Learned estimates of DFT results for materials that may not exist (not first-principles results).

According to ML-r2SCAN+U, the (100) surface plane of PdTiO4 [P21/c] (from the bulk band edges) has an ionization potential of 7.62 eV.
According to ML-HSE06, the (211) surface plane of Ba16OTe15 [Im-3m] (from the bulk band edges) has an ionization potential of 4.41 eV.
At the ML-r²SCAN level, the (11-26) surface plane of K2SrBe2F8 [R3] (from the bulk band edges) shows an ionization potential of 8.74 eV.
According to ML-r2SCAN+U, the (010) surface plane of Sr2Li3O8 [P-1] (from the bulk band edges) has an ionization potential of 4.52 eV.
According to ML-HSE06, the (11-1) surface plane of CaLaMgSbO6 [P21] (from the bulk band edges) has an ionization potential of 6.78 eV.
At the ML-HSE06 level, the (100) surface plane of MgSnO3 [I4/mcm] (from the bulk band edges) shows an ionization potential of 8.17 eV.
According to ML-HSE06, the (011) surface plane of Cu3Ta2O8 [P-1] (from the bulk band edges) has an ionization potential of 7.88 eV.
According to ML-HSE06, the (11-1) surface plane of Hf2ZrO6 [C2/m] (from the bulk band edges) has an ionization potential of 8.13 eV.
According to ML-r2SCAN+rVV10, the (01-12) surface of Cu3SiSe3 [R-3] (from the bulk band edges) has an ionization potential of 5.22 eV.
At the ML-r²SCAN level, the (013) surface plane of Ba2SrF6 [Immm] (from the bulk band edges) shows an ionization potential of 7.83 eV.
At the ML-HSE06 level, the (001) surface plane of Sr4MnCoGe4O14 [Pm] (from the bulk band edges) shows an ionization potential of 5.51 eV.
At the ML-r²SCAN level, the (001) surface plane of Cs12Sc4Se6SCl10 [P21] (from the bulk band edges) shows an ionization potential of 4.16 eV.
At the ML-HSE06 level, the (100) surface plane of SrNdCuS3 [Pnma] (from the bulk band edges) (remark: 4f levels left out) shows an ionization potential of 5.66 eV.
At the ML-r²SCAN level, the (021) surface plane of BaTiN2 [Cmce] (from the bulk band edges) shows an ionization potential of 2.60 eV.
At the ML-r²SCAN level, the (02-21) surface plane of LaAlH6 [R-3m] (from the bulk band edges) shows an ionization potential of 5.75 eV.
According to ML-HSE06, the (010) surface of InAlS3 [Cmc21] (from the bulk band edges) has an ionization potential of 7.35 eV.